Predictions of a model fitted to DFT for real and hypothetical materials (not calculations)

We ran ML-r2SCAN+rVV10 on RbPa3Ti2SnO14 (Amm2) and found that its conduction-band effective mass is 9 m₀. We ran ML-HSE06 with spin-orbit coupling where it matters, over all directions on CsBeInAs2 (Pnma) (carriers: electrons) and found that its conduction-band effective mass is 0.27 m₀. We ran ML-r2SCAN on K4Rb8Nb3BiO16 (R3m) and found that its conduction-band effective mass is 0.9 m₀. We ran ML-r2SCAN+U on Cr<sub>2</sub>Ba<sub>3</sub>O<sub>6</sub> (#139) and found that its conduction-band effective mass is 1.1 m₀. When K<sub>3</sub>SbO<sub>3</sub> (#198) is calculated with ML-r2SCAN+U, the conduction-band effective mass is 3 m₀. We ran ML-r2SCAN+rVV10 on Be<sub>3</sub>BPON<sub>4</sub> (#2) and found that its conduction-band effective mass is 0.7 m₀. We ran ML-r2SCAN on Mo<sub>2</sub>LaNaO<sub>8</sub> (#82) and found that its conduction-band effective mass is 2.5 m₀. When triclinic C₂₀H₂₈CoNa₂O₂₆ (P1̄) is calculated with ML-r2SCAN+U, the conduction-band effective mass is 8 m₀. When InTlLi<sub>2</sub>O<sub>4</sub> (#121) is calculated with ML-r2SCAN, the conduction-band effective mass is 0.3 m₀. When SnNpRb<sub>2</sub>Te<sub>4</sub> (#10) is calculated with ML-r2SCAN+rVV10, the conduction-band effective mass is 6 m₀. When RbPbGdBr6 (P-31c) is calculated with ML-r2SCAN+rVV10, the conduction-band effective mass is 31 m₀. We ran ML-r2SCAN+rVV10 on NaBaSb (P4/nmm) and found that its conduction-band effective mass is 0.4 m₀. When SrBaTeSe (#160) is calculated with ML-r2SCAN+rVV10, the conduction-band effective mass is 0.4 m₀. We ran ML-r2SCAN on ZnHo<sub>2</sub>S<sub>4</sub> (#62) and found that its conduction-band effective mass is 0.7 m₀. We ran ML-r2SCAN on AuLi<sub>2</sub>Br<sub>3</sub> (#44) and found that its conduction-band effective mass is 0.4 m₀. We ran ML-r2SCAN on Pt<sub>4</sub>Ag<sub>2</sub>Tm<sub>10</sub>S<sub>25</sub> (#12) and found that its conduction-band effective mass is 2.3 m₀.